Machine-learning estimates, not calculations

Crystal & Symmetry & System & Functional & Result \\
\hline
2H-MoS2 & P63/mmc & N on S's site next to Si on Mo's site & ML-HSE06 & binding energy (positive if they attract) (N_S(-1) + Si_Mo(0) → N_S–Si_Mo(-1)) 0.31 eV \\
hafnon, HfSiO4 & - & vacancy on the Si sublattice in the first coordination shell of Y at a site normally held by Hf & estimated HSE06 & energy gain upon Y_Hf(0) + v_Si(0) → Y_Hf–v_Si(0) 1.02 eV \\
GaN & P63mc & silver migration by the interstitial mechanism, wurtzite, charge +1 & ML-estimated HSE06 & diffusion barrier 0.77 eV \\
θ-Al2O3 & - & Cu in interstitial configuration, q = 0 & ML-r2SCAN & rate-limiting migration barrier 0.17 eV \\